These calculated values have been blurred a little, so none is exact.

Here the metastable acceptor ionization energy (0/−) for the V_Sc-F_O associate in C-type scandium sesquioxide is given by approximate HSE06 hybrid DFT as 1.56 eV.
The value we adopt for the approximate r2SCAN meta-GGA W_sep (unrelaxed) of crystalline Ir3Hf in contact with a-HfO2, interfacial oxygen 7 nm⁻² (remark: a learned potential made the glass) is about 4.19 J/m^2.
The entry for MoTeS on PtTeS records the approximate r2SCAN+rVV10 with HSE06 band edges conduction band offset of the top layer with respect to the bottom layer as about 0.79 eV.
Approximate r2SCAN meta-GGA puts the upper limit of the migration energy within the (1 0 0) plane for interstitial Zr diffusion in orthorhombic disilicon dinitride oxide (#36, +2 charge state, unpaired electrons: 2) at about 4.1 eV.
Result for an O_i center in alpha-quartz silicon(IV) oxide (#154), approximate HSE06 hybrid DFT level, transition level ε(−/2−) measured from the VBM: about 4.7 eV.
Checked the approximate HSE06 hybrid DFT transition level ε(6+/5+) measured down from the CBM for the F_i-S_O associate in monoclinic hafnium(IV) oxide (remark: S_O–F_i(+6) can rearrange into a lower defect; S_O–F_i(+6) may not be converged; S_O–F_i(+5) can rearrange into a lower defect; the host may rearrange around S_O–F_i(+5); S_O–F_i(+5) may not be converged; S_O–F_i can rearrange into a lower defect) and got 5.42 eV.
Checked the approximate HSE06 + spin-orbit coupling conduction band offset of the second layer with respect to the first layer for In0.375Al0.25Ga0.375As0.1875Sb0.8125/Al0.25Ga0.75Sb on InAs(001) and got 0.45 eV.
This section concerns interstitial Ru diffusion in cuprite red copper oxide (#224, +1 charge state, unpaired electrons: 3) (remark: The search reached its limit of time before it had tried every likely hop, so a lower path is likelier than usual; The lowest form's or the saddle's largest moves, in the smaller cell and then in HSE06, add up to over 0.8 Å, so HSE06's value is less sure), whose ΔE_m for 3D migration in approximate r2SCAN meta-GGA is about 0.6 eV.
Density functional theory with approximate r2SCAN (VASP, relaxed) puts the segregation energy relative to the bulk for the B-doped a-Ti0.50(Si,Ge)0.50 contact on Si0.5Ge0.5 (wide sample 6, dopant on Ge site 6 in layer 1, coordination 1 Ti + 1 Ge + 2 Si) at about 0.20 eV.
The approximate HSE06 hybrid DFT value of the transition level ε(2+/0) measured down from the CBM for Si on Al's site next to interstitial H in rhombohedral LaAlO3 (R-3c) (remark: Si_Al–H_i(+2) is lower with its parts further apart) is 1.32 eV.
